Estimates, from a fitted model

Columns: ML-estimated Debye temperature [kelvin]; ML-estimated average atomic volume [Å³]; ML-estimated melting point [K]
CsLiMgO7P2 = 404 14.0 1236
Hg3Mg8N8 = 374 13.5 1401
Bi2EuRu2 = 160 23 1338
AgLuO8W2 = 289 12.6 1430
Rh4Si2Y = 408 15.1 1968
CeInS (P63/mmc, #194) = 226 26 1742
BaBi2S4 = 188 27 1181
HgSe2Sn = 149 27 839
BrMnNi2 = 241 16.0 1214
HoV = 204 22 1476
Ge2Se4V = 216 22 988
DyAl9Ir2 = 404 16.9 1730
GdNi2.83Fe0.17 (R-3m, #166) = 298 14.8 1485
HoPrTa = 173 27 1539
As2Co2Na = 254 16.6 1168
Sc2SrTe4 = 211 31 1589
AgCu4Nd = 265 15.7 1234
Mo4.67Re0.33Si3 = 528 14.2 2290
Li2N2Pt = 411 9.8 1231
Cl6RuSr4 = 217 28 1060
NiAs3 = 328 17.6 1014
Cu4HoIr = 292 14.6 1462
Ni0.2Co0.8 = 454 11.1 1698